A fitted model's guesses (not calculations).

Task: estimate the ML-DFT-HSE06 result for K3BiSe3 (space group C2/c).
Answer: predicted Eg^dir 2.74 eV

Q: What does ML-r2SCAN+rVV10 give for In2CuSbS5 (space group Cmc2_1)?
A: The predicted Eg^dir is 0.84 eV.

Q: What does ML-r2SCAN+U+rVV10 give for Y3MgZn2Cl18 (space group P21/c)?
A: The predicted Eg^dir is 0.58 eV.

Q: What does ML-HSE06+D3 give for ScInSeS2 (space group P-3m1)?
A: The predicted Eg^dir is 2.49 eV.